A fitted model's guesses (not simulated directly):

* TiO2(112) [I4_1/amd]/BiAlO3(11-20) [R3c]: ML-r²SCAN+rVV10 with HSE06 band edges valence band lineup (TiO2 measured from BiAlO3) -0.37 eV
* Zn3RhCo3Ge3Te6 in R3, rhombohedral: ML-r2SCAN meta-GGA B0 93 GPa
* melt-quenched amorphous Ta6W94: ML-r2SCAN meta-GGA (remark: a learned potential made the glass) energy of formation 0.38 eV per atom
* ML GaTe on a TiC(100) electrode: ML-r²SCAN+rVV10 with HSE06 band edges (remark: this method failed a lab check) n-type Schottky barrier height 0.91 eV
* CuMo2SbO8 in C2/c, Cr on Cu's site: ML-HSE06 hybrid DFT (remark: further charges may be stable) transition level ε(+/0) measured from the VBM 1.28 eV
* Nd(0001) [P6_3/mmc] on top of YZn(111) [Pm-3m]: ML-r²SCAN+rVV10 (remark: this method failed a lab check) work of separation W_sep 2.28 J m-2
* Sc10Am3YN12 in Cm, monoclinic: ML-r2SCAN meta-GGA rigidity modulus 114 GPa
* Zn9Ag2Cu in P-1, triclinic: ML-r2SCAN meta-GGA plasma energy 7.53 eV
* bilayer VCoSe3: ML-r²SCAN+rVV10 (remark: this method failed a lab check) ideal work of separation 0.360 J m-2
* Y4N2TeS2 in C2/m: ML-r²SCAN+rVV10 conduction-band effective mass 0.85 m_0
* AlIn2Zn3As3Te3 in Pmm2, orthorhombic: ML-r²SCAN+rVV10 ΔEf -0.46 eV per atom
* Al0.125Ga0.875As–In0.4375Al0.5Ga0.0625As heterointerface, pseudomorphic on Ge(001): ML-HSE06 with spin–orbit coupling (remark: this method failed a lab check) valence band lineup (Al0.125Ga0.875As measured from In0.4375Al0.5Ga0.0625As) 0.08 eV
* Nb6SrO16 in P2_1, monoclinic: ML-r²SCANh high-frequency relative permittivity 5.07
* W3TiCs2O12 in R3m, rhombohedral: ML-r2SCAN meta-GGA (remark: without LO-TO splitting) highest Γ-point phonon frequency 983 cm⁻¹
* K3NbTeSe3 in P1: ML-r2SCAN meta-GGA ε∞ (r2SCAN) 4.41
* ZnLu2La2Sb4O13 in P-3m1, trigonal: ML-r2SCAN meta-GGA B0 73 GPa
* Al2CuMoO7 in P21/c: ML-r2SCAN meta-GGA conduction-band effective mass 8.6 m_0
* FeGaMn3Ge in P3m1, trigonal: ML-DFT (PBEsol) room-temperature resistivity 101 uOhm cm
* NbRb3Se4 in P-3m1, trigonal: ML-r²SCAN+rVV10 effective mass of holes 1.83 m_0
* GaZn8Mg3(10-14) surface in R3m, rhombohedral: ML-r2SCAN meta-GGA WF 4.05 eV
* AgSm3C in Pm-3m, cubic: ML-PBEsol with spin–orbit coupling room-temperature resistivity 122 uOhm cm
* TiAlN2(001) [P4/mmm] [rock salt (100)] on top of As2Se3(010) [P2_1/c], fit 2: ML-r²SCAN+rVV10 (remark: this method failed a lab check) work of separation W_sep 1.27 J m-2
* VMn in Pm-3m, (111) surface: ML-r2SCAN meta-GGA specific surface energy 2.59 J m-2
* Zr3CN2(109) surface in I4/mmm, tetragonal: ML-r2SCAN meta-GGA WF 2.42 eV
* glassy H26Sn59Zn15: ML-r²SCAN+rVV10 (remark: a learned potential made the glass) energy of formation 0.07 eV per atom
* glassy Zr0.48Sn0.35Y0.17O1.915: ML-r²SCAN+rVV10 (remark: a learned potential made the glass) energy of formation -3.02 eV per atom
* Ti(0001) on top of ZnF2(100): ML-r²SCAN+rVV10 with HSE06 band edges n-type Schottky barrier height 1.07 eV
* AgCu2PSe4 in I-42m, Ni on Cu's site, in the growth that favours it most: ML-r²SCAN with HSE06 band edges (remark: further charges may be stable) E_form (EF at midgap) 0.86 eV
* ML MoSSe (S side down) on a Mg(10-10) electrode: ML-r²SCAN+rVV10 with HSE06 band edges (remark: this method failed a lab check) n-type Schottky barrier height 0.27 eV
* WMnZn2S6(01-2) surface in P1, triclinic: ML-r2SCAN meta-GGA WF 5.61 eV
* RbLiThS3 in Cmcm, (100) surface: ML-r²SCAN+rVV10 specific surface energy 0.58 J m-2
* glassy Ti0.42La0.37Zr0.21O1.815: ML-r²SCAN with HSE06's shift (remark: a learned potential made the glass; this method failed a lab check) predicted Tauc bandgap Eg 4.50 eV